About these data: all values are estimated by a machine-learned model of the named method and are neither calculated nor measured. Some random noise has been added.

If ML-r2SCAN is used for an interstitial Nb atom at the interface of Si(111) with an overlayer of Er (hcp) (remark: an idealized interface), the resulting interfacial segregation energy (energy at the preferred interface site, taking the semiconductor interior as zero) is about -1.25 eV.
The ML-r2SCAN value of the dopant segregation energy for B occupying one Si site at the interface of Si(001) with an overlayer of Co (hcp) (remark: an idealized interface) is -1.38 eV.
This section concerns GeO2 (P42/mnm) with W occupying one Ge site sitting right next to a single Au interstitial, whose pair stabilization energy (energy saved by combining two neutral defects into a neutral complex) in ML-HSE06 is about 0.25 eV.
For S-ended 211 MAX-type Ti2SC(0001) covered first with B impurities at 9.7e14 cm⁻² and then with Pd(111) (remark: not checked against measurements), the ML-r2SCAN work of adhesion (energy per area to part the interface into relaxed surfaces, leaving the impurity where the energy is lower) is about 1.1 J/m².
In ML-HSE06, the binding energy (cost of moving the two defects far apart, all species neutral) associated with Si occupying one Se site with the Cu_i defect as its nearest neighbour in bulk 2H-WSe2 is 2.2 eV.
The predicted neutral binding energy (referenced to the two isolated neutral defects, positive if pairing is favoured) for a complex of substitutional Ca on the Sn site and Ti occupying one Sn site at nearest-neighbour separation in rutile SnO2, using ML-HSE06, is 0.9 eV.
ML-r2SCAN | B-ended aluminium diboride-type ScB2(11-21) covered first with 3.2 C atoms per square nanometre and then with Ru(0001) (remark: not checked against measurements) | interfacial work of separation | about 3.65 J/m²
